Mn$_2$Rh$_9$Zn [P4/mmm, tetragonal]
functional: ML-r2SCAN
longitudinal sound speed: 5.65 km/s

NaScTe$_2$ [I4/mcm, tetragonal]
functional: ML-DD-r2SCANH with spin-orbit coupling
excess of the least direct gap over the band gap by DD-r2SCANH: 0.109 eV

BaCuGa$_4$ [Cmcm, orthorhombic]
functional: ML-r2SCAN
Debye temperature: 275 K

GeMoIr$_2$ [P4/mmm, tetragonal]
functional: ML-r2SCAN
unscreened plasma energy of free electrons: 5.35 eV

CaGa10Ag2 [Fmmm]
functional: ML-r2SCAN
elastic constant (C11): 90 GPa

Y$_2$AsCo [P2$_1$/m, monoclinic]
functional: ML-r2SCAN
least unscreened plasma energy over polarisations: 1.21 eV

Hf$_3$O$_3$N$_2$ [Cmc2$_1$, orthorhombic]
functional: ML-r2SCAN
largest shear d: 2.77 pC/N

Rb$_2$ZnO$_2$ [I4/mmm, tetragonal]
functional: ML-HSE06
estimated least direct gap with spin-orbit coupling: 3.74 eV